At the ML-r²SCAN+rVV10 level, R-3m B6As(10-11) on Cmc21 MoP2(111) (remark: this method failed a lab check) shows a work of separation of 2.75 J/m². According to ML-r²SCAN+rVV10, the orthorhombic SrZrO$_{3}$(001)/Rb$_{2}$S$_{5}$(001) interface (remark: this method failed a lab check) has a work of separation of 0.52 J/m². According to ML-r²SCAN+rVV10, P6/mmm YbSi2(11-21) on P-3m1 La2O2S(0001) (remark: this method failed a lab check) has a work of separation of 1.02 J/m². At the ML-r²SCAN+rVV10 level, Fm-3m La(111) on I41/amd MoB(001) (remark: this method failed a lab check) shows a work of separation of 3.18 J/m². According to ML-r²SCAN+rVV10, Im-3m Na(100) on R-3m Bi2Se3(0001) (remark: this method failed a lab check) has a work of separation of 0.96 J/m². According to ML-r²SCAN+rVV10, the InTaO$_{4}$(11$\bar{1}$)/TiO$_{2}$(110) [P4$_{2}$/mnm] interface (remark: this method failed a lab check) has a work of separation of 1.01 J/m². At the ML-r²SCAN+rVV10 level, the LaLuO$_{3}$(100)/rhombohedral BaTiO$_{3}$(11$\bar{2}$0) interface (remark: this method failed a lab check) shows a work of separation of 2.70 J/m². At the ML-r²SCAN+rVV10 level, I4/mmm In(101) on Fm-3m Ir(110) (remark: this method failed a lab check) shows a work of separation of 3.78 J/m². At the ML-r²SCAN+rVV10 level, the NbIr$_{3}$(110)/CsCl(110) interface (remark: this method failed a lab check) shows a work of separation of 0.94 J/m². According to ML-r²SCAN+rVV10, P-4m2 InGaSb2(100) [zincblende (110)] on Pm-3m NdCd(110) (remark: this method failed a lab check) has a work of separation of 1.66 J/m². According to ML-r²SCAN+rVV10, the tetragonal MoO$_{2}$(001)/As$_{2}$SO$_{6}$(001) interface (remark: this method failed a lab check) has a work of separation of 0.76 J/m². According to ML-r²SCAN+rVV10, the NiSi(001)/CuMnAs(001) interface (remark: this method failed a lab check) has a work of separation of 3.22 J/m². At the ML-r²SCAN+rVV10 level, Fm-3m Ag(100) on I4/mmm MoSi2(001), fit 3 (remark: this method failed a lab check) shows a work of separation of 2.26 J/m². According to ML-r²SCAN+rVV10, the Te$_{2}$O$_{5}$(10$\bar{1}$)/BiOF(001) interface (remark: this method failed a lab check) has a work of separation of 0.59 J/m². At the ML-r²SCAN+rVV10 level, the RbAgO(110)/MgSiAs$_{2}$(101) interface (remark: this method failed a lab check) shows a work of separation of 0.80 J/m². According to ML-r²SCAN+rVV10, the YAlO$_{3}$(100)/K$_{2}$Te(111) interface (remark: this method failed a lab check) has a work of separation of 0.49 J/m². According to ML-r²SCAN+rVV10, P41212 Ti5Si4(100) on F-43m AlP(110) (remark: this method failed a lab check) has a work of separation of 2.20 J/m². At the ML-r²SCAN+rVV10 level, the Pd(110)/Zn$_{2}$SiO$_{4}$(11$\bar{2}$0) interface (remark: this method failed a lab check) shows a work of separation of 1.39 J/m². At the ML-r²SCAN+rVV10 level, P63mc GaN(10-10) on P42/mnm GeO2(100) (remark: this method failed a lab check) shows a work of separation of 0.88 J/m². At the ML-r²SCAN+rVV10 level, P21/c La2SiO5(10-1) on P63/mmc Zr(0001) (remark: this method failed a lab check) shows a work of separation of 1.83 J/m². At the ML-r²SCAN+rVV10 level, Fm-3m Al(111) on Pm-3m Ni3Ge(100) (remark: this method failed a lab check) shows a work of separation of 5.03 J/m². According to ML-r²SCAN+rVV10, the tetragonal YSi$_{2}$(001)/K$_{2}$Se$_{3}$(010) interface (remark: this method failed a lab check) has a work of separation of 0.91 J/m². According to ML-r²SCAN+rVV10, the FeRh(111)/Lu$_{2}$Sn$_{2}$O$_{7}$(110) interface (remark: this method failed a lab check) has a work of separation of 1.74 J/m². According to ML-r²SCAN+rVV10, the BiGaO$_{3}$(100)/ThIr$_{5}$(11$\bar{2}$1) interface (remark: this method failed a lab check) has a work of separation of 2.35 J/m².